Surrogate-model predictions for possibly hypothetical materials:

Fr₃Na₃Lu₂Bi₄Te₁₂ (space group Cm); ML-r2SCAN and r2SCAN+rVV10; static relative permittivity 28.4
Ga₂Sn₂O₅ (space group C2); ML-r2SCAN+rVV10; bulk modulus K 46.9 GPa
SrF₂(111)/Bi₂GeO₅(100) junction; ML-r2SCAN+rVV10 with HSE06 band edges; valence band step from Bi₂GeO₅ to SrF₂ -2.29 eV
Ca₂MnVO₆ (space group Cmce); ML-r2SCAN+U; effective hole mass 2.21 m_0
SnLa₆Te₈ (space group Fm3̄m); ML-r2SCAN+rVV10; unscreened plasma frequency 2.38 eV
Ga₃Ge (space group Pm3̄m), (100) surface; ML-r2SCAN+rVV10; E_vac − EF 4.38 eV
ZnFeON (space group Pca2₁); ML-HSE06 hybrid DFT; ε∞ 6.00
SnO2 (space group P42/mnm), Pd on Sn's site; an ML model of the study of a defect (r2SCAN, against HSE06's band edges, with one trapped carrier's self-interaction removed) (remark: further charges may be stable); energy of formation of the defect with the Fermi energy at the gap centre, in the growth limit that favours it 1.33 eV